| Formula | Symmetry | System | Method | Remark | Result |
|---|---|---|---|---|---|
| La$_{4}$Y$_{2}$Cu$_{4}$SiGe$_{4}$Rh | Amm2 | - | ML-r²SCAN | - | ħω_p 2.23 eV |
| Ni$_{2}$Mg$_{4}$SiO$_{8}$ | I4/mmm | - | ML-r2SCAN+U | - | effective hole mass 2.35 mₑ |
| Mg2BO3F | Pnma | Zn substituting for B | ML-HSE06 | further charges may be stable | acceptor ionization energy (0/-1) 1.52 eV |
| Li2PuUI6Cl3 | P-4m2 | - | ML-r2SCAN+U | - | effective hole mass 6.1 mₑ |
| HfCu$_{3}$Te$_{4}$ | P-43m | neutral Te vacancy (VTe), in the tellurium-rich limit | ML-r²SCAN | - | defect formation enthalpy ΔH$_{f}$ 2.48 eV |
| amorphous Fe79Mg15Cr6 | - | - | ML-r²SCAN | a learned potential made the glass | ΔE$_{f}$ 0.19 eV per atom |
| BL CaCl$_{2}$(H$_{2}$O)$_{2}$ | - | - | ML-r2SCAN+rVV10 | this method failed a lab check | reversible work of separation per unit interface area 0.410 J/m² |
| In2SnTe2SeO13 | P21212 | - | ML-B3LYP | - | high-frequency dielectric constant 3.58 |